Estimates, from a fitted model

ML-estimated fundamental band gap [electron volts]
Bi₂Re₄Br₇ is 1.33
NiIn₂Se₄ is 0.97
Al₃CdGeP₅ is 2.22
KSmSnSe4 is 1.88
AlAs₀.₇₂P₀.₂₈ is 2.14
Ca₂P₂(SeO₅)₃ is 5.25
P21/c Sb0.05W0.95O3 is 2.61
K₆Ta₀.₄₆Nb₃.₅₄S₂₅ is 1.95
I41/amd TbV2ScSe8 is 0.72
Tl₆Cu(MoO₅)₂ is 2.25
Tm₁.₈Al₀.₂O₃ is 5.82
BaLa₂Si₃O₁₀ is 6.65
In₄PbSe₃ is 0.55
Rb₄Li₃SnAuS₆ is 2.47
Nb6.6Se15.4O54 is 3.85
Na₂CdP₂O₇ is 5.28
SmTa₀.₉Nb₀.₁O₄ is 4.74
P21/c CsSrSbSe3 is 1.84
Be0.24Ni0.76O is 3.79
Ca2.4Sr0.6N2 is 1.94
FeVO2 is 0.85
Rb₄Ag₉(SbTe₃)₄ is 1.01
CoC₂(SAs)₂ (No. 12) is 1.63
Y₃AlS₆ is 3.09
B₈H₆S₀.₈Te₁.₂ is 3.60
calcium metaplumbate (CaPbO₃) is 2.32
AgAl₀.₉In₀.₁Se₂ is 2.46
La2Cd0.85Hg0.15Te4 is 1.14
HfGa₂Se₆ is 1.39
CuHgAsSe₃ is 1.02
BIO is 4.80
LiLaSiTe4 is 1.39